# Predictions of a model fitted to DFT for materials that may not exist

| compound | space group | case | theory | remark | result |
|---|---|---|---|---|---|
| In4AuCoSr2(010) | No. 38 | - | ML-r2SCAN | - | work function 3.53 eV |
| amorphous SiO2/HfO2 with an oxide layer of 75% Mo and 25% Y | - | - | ML-r2SCAN | a learned potential made the glass; this method failed a lab check; the HfO2 is largely crystalline | threshold shift -0.256 V |
| Bi2Sr2O5 | No. 198 | - | ML-HSE06 | - | predicted band gap 3.90 eV |
| La2ThGeNb2O12 | No. 4 | temperature: 300 | ML-r2SCAN | - | mean lattice thermal conductivity with one isotope of each element at 300 K by the Boltzmann equation in r2SCAN 1.64 W/(m K) |
| Au2InSb | Pmmn | - | ML-r2SCAN | - | plasma frequency 6.62 eV |
| BaCeBr2O2 | C2 | Ba migration by the vacancy mechanism, charge: 2, path: the easiest | ML-HSE06 on a learned potential's paths | - | migration barrier 1.32 eV |
| W2Ga4ZnBaO12 | No. 115 | - | ML-HSE06 | - | predicted band gap 1.81 eV |
| SnOsBa | No. 63 | - | ML-r2SCAN | - | shear modulus 19.2 GPa |
| cubic ZnGa2O4(100) covered by cubic TiCoSb(110) | - | - | ML-r²SCAN+rVV10 | this method failed a lab check | work of separation 2.60 J/m² |
| P63/mmc V2AlC(0001) on P63/mmc Hf(0001) | - | - | ML-r²SCAN+rVV10 | this method failed a lab check | work of separation 4.78 J/m² |
| HfWAlYON glass (15.1 at.% Hf, 9.9 at.% W, 7.7 at.% Al, 4.1 at.% Y, 34.1 at.% O and 29.1 at.% N) | - | - | ML-r2SCAN | a learned potential made the glass | static dielectric constant 19.3 |
| R-3m RbSmSe2(0001) on I4122 CdAs2(110) | - | - | ML-r²SCAN+rVV10 with HSE06 band edges | 4f levels left out | valence offset (film less substrate) -0.48 eV |
| Mg6TiO8 | Fm-3m | - | ML-r2SCAN | - | static dielectric constant 11.0 |
| TaWPt2 | Amm2 | (111) surface | an ML model of the study of adsorption in HSE06 (starting from r²SCAN's structures) | - | adsorption energy of CO by HSE06 -2.12 eV |
| Sc2Sb on ZnSe(001) | - | - | ML-r2SCAN | - | interface energy -1.04 J/m² |
| AlTi2C(10-12) | No. 194 | - | ML-RPBE | - | adsorption energy of O by RPBE -2.88 eV |
| orthorhombic Sr2SnS4(100) with a tetragonal TaP(103) overlayer | - | - | ML-r²SCAN+rVV10 with HSE06 band edges | this method failed a lab check | electron barrier 1.52 eV |
| a-Al0.9Si0.1O1.55/WSe2 monolayer interface | - | - | ML-r²SCAN with hybrid band edges | a learned potential made the glass; this method failed a lab check | electron barrier 1.37 eV |
| C4H20MnN4Ir2 | No. 15 | - | ML-r²SCAN+rVV10 | - | predicted band gap 1.53 eV |
| CaBa2O2I2(210) | No. 221 | from the bulk band edges | ML-HSE06 | - | ionization energy 5.00 eV |
| KC2 | No. 139 | - | ML-r2SCAN | - | plasma frequency 3.66 eV |
| elemental antimony | No. 166 | isolated Ni solute atom | ML-r²SCAN+rVV10 | - | heat of solution from its element 0.98 eV |
| Pb2IF3 | No. 20 | - | ML-r2SCAN | - | static dielectric constant 31.2 |
| CdSeTe (Te content 93.75%)/CdSeTe (Te content 87.5%) interface on CdTe(001) | - | - | ML-HSE06 + spin-orbit coupling | this method failed a lab check | hole barrier from the first layer into the second 0.01 eV |
| Te in Co at 500 K | - | - | ML-r2SCAN | - | free energy of segregation to grain boundaries -0.86 eV |
| a-Al2O3/Ta3Y interface | - | - | ML-r2SCAN | a learned potential made the glass; this method failed a lab check | effective work function 3.45 eV |
| TaFeCa4O8 | No. 65 | - | ML-r²SCAN+U | - | electron effective mass 6.4 electron masses |
| Ca2K2Si2O7(100) | No. 12 | - | ML-r²SCAN+D4 | - | ionization energy 4.34 eV |
| AcHCO3(10-10) | No. 190 | - | ML-r2SCAN | - | ionization energy 5.61 eV |
| Cs3Ag2PbF9 | P-3m1 | - | ML-HSE06 | - | predicted band gap 0.00 eV |
| AlGaSb (Al content 93.75%)/In0.5625Ga0.4375P0.5Sb0.5 interface on InP(001) | - | - | ML-HSE06 + spin-orbit coupling | this method failed a lab check | electron barrier from the first layer into the second -0.35 eV |
| titanium(IV) carbide(100) | No. 225 | - | ML-PBEsol | - | work function 4.70 eV |